Zn3V2O8 in Cmce by ML-DFT-HSE06 => high-frequency dielectric constant ε$_{∞}$ 4.24
RbPa3O8 in P1 by ML-DFT-r2SCAN => high-frequency dielectric constant ε$_{∞}$ 4.64
Sr4Pb2Se3S6 in P-1 by ML-DFT-r2SCAN => high-frequency dielectric constant ε$_{∞}$ 6.81
NbAsO$_{5}$ in C2 by ML-DFT-r2SCAN => r2SCAN electronic dielectric constant 4.15
Sr2GdRuO6 in I4/m by ML-DFT-HSE06 => high-frequency dielectric constant ε$_{∞}$ 4.91
MgRbCsGeTe$_{4}$ in I-4 by ML-DFT-HSE06 => high-frequency dielectric constant ε$_{∞}$ 5.32
NiCu$_{3}$Nb$_{8}$O$_{24}$ in R-3m by ML-HSE06, on the structure from r²SCAN+U => high-frequency dielectric constant ε$_{∞}$ 5.45
Tl$_{9}$SbTe$_{6}$ in I4/m by ML-DFT-HSE06 => high-frequency dielectric constant ε$_{∞}$ 19.3